Properties predicted by machine learning

With ML-DD-RSH-CAM, we obtain for Mg(La) in LaSc7O12 (C2/c) (remark: further charges may be stable) a (0/+) charge transition level above the VBM of 1.50 eV. Calculations on Cl(O) in lithium niobite (R3m) with ML-r2SCAN with HSE06 band edges (remark: further charges may be stable) yield a (0/+) charge transition level above the VBM of 1.66 eV. With ML-HSE, we obtain for La(Pa) in Mg4PaInSbN7 (Immm) (remark: further charges may be stable) a (0/+) charge transition level above the VBM of 0.17 eV. Calculations on W(Nb) in lutetium niobate (P2/c) with ML-r2SCAN with HSE06 band edges (remark: further charges may be stable) yield a (0/+) charge transition level above the VBM of 3.79 eV. Calculations on F(O) in Sr2Al2Hf2O9 (Pbcn) with ML-r2SCAN with HSE06 band edges (remark: further charges may be stable) yield a (0/+) charge transition level above the VBM of 5.68 eV. Calculations on Va(Ti) in Ti2Ir2BiAs (Pm) with ML-HSE (remark: further charges may be stable) yield a (0/+) charge transition level above the VBM of 0.22 eV. With ML-DD-RSH-CAM, we obtain for Mg(Sc) in scandium aluminate (Pnma) (remark: further charges may be stable) a (0/+) charge transition level above the VBM of 1.03 eV. Calculations on H(P) in iridium diphosphide (P2_1/c) with ML-HSE (remark: further charges may be stable) yield a (0/+) charge transition level above the VBM of 0.50 eV. Calculations on Sb on B's site in B2AlSb3 (I-4m2) with ML-HSE (remark: further charges may be stable) yield a (0/+) charge transition level above the VBM of 0.78 eV. Calculations on Cl on O's site in SrO2 (C2/c) with ML-HSE (remark: further charges may be stable) yield a (0/+) charge transition level above the VBM of 1.51 eV. Calculations on Zr on La's site in LaZnAsO (P4/nmm) with ML-HSE (remark: further charges may be stable) yield a (0/+) charge transition level above the VBM of 1.21 eV. With ML-r2SCAN with HSE06 band edges, we obtain for O(F) in Ba3HfF10 (Cmcm) (remark: further charges may be stable) a (0/+) charge transition level above the VBM of 2.10 eV. With ML-r2SCAN with HSE06 band edges, we obtain for Ta(Hf) in hafnium oxide (Pnma) (remark: further charges may be stable) a (0/+) charge transition level above the VBM of 4.27 eV. With ML-r2SCAN+rVV10 with HSE06 band edges, we obtain for Li(i) in LiSrSb (P-6m2) (remark: further charges may be stable) a (0/+) charge transition level above the VBM of 0.96 eV. Calculations on Pr(Sr) in inverse perovskite Sr3GeO (Pnma) with ML-r2SCAN+rVV10 with HSE06 band edges (remark: further charges may be stable; 4f levels left out) yield a (0/+) charge transition level above the VBM of 0.71 eV. Calculations on Te on As's site in MgAs4 (P41212) with ML-DD-RSH-CAM (remark: further charges may be stable) yield a (0/+) charge transition level above the VBM of 1.28 eV.